Read every value below as a machine-learned estimate of what the stated method would give, not as a calculation or measurement. Some random noise has been added.

For a system consisting of an extra F atom between lattice sites where EuSi2 (ThSi2 type) meets Ge(110) (remark: an idealized interface), the ML-r2SCAN interface segregation energy (lowest-energy interface site minus semiconductor bulk site) is -3.25 eV.
In the ML-r2SCAN description of the Au interstitial at the interface that Si(001) forms with YH2 (remark: an idealized interface), the dopant segregation energy is -1.69 eV.
The table lists the ML-r2SCAN interface segregation energy for one Li atom in an interstitial position at an interface site in the amorphous Ga2O3/Si3Ge(001) stack (remark: an idealized interface; a learned potential made the glass) as about -2.44 eV.
The ML-r2SCAN data give the dopant segregation energy for an extra Al atom between lattice sites at the Si(110) face beneath a layer of V (remark: an idealized interface) as -3.0 eV.
In ML-r2SCAN, the dopant segregation energy (best interface site relative to the semiconductor interior, negative if the interface is preferred) associated with S on the Ge sublattice at the Nb3Ge/Ge(110) interface (remark: an idealized interface) is -3.3 eV.
The dopant segregation energy (best interface site relative to the semiconductor interior, negative if the interface is preferred) obtained with ML-r2SCAN for one Ta atom in an interstitial position at the interface of amorphous Ti0.6Zn0.4O1.6 on SiGe(001) (remark: an idealized interface; a learned potential made the glass) is -2.27 eV.
Modelling interstitial C located at the Si(111)/VCoSi boundary (remark: an idealized interface) with ML-r2SCAN, one finds that the segregation energy per atom (most stable interface position minus a position inside the semiconductor) is -2.2 eV.
If you need the segregation energy for Na at an interstitial site where In meets Ge(111) (remark: an idealized interface), ML-r2SCAN gives -1.21 eV.
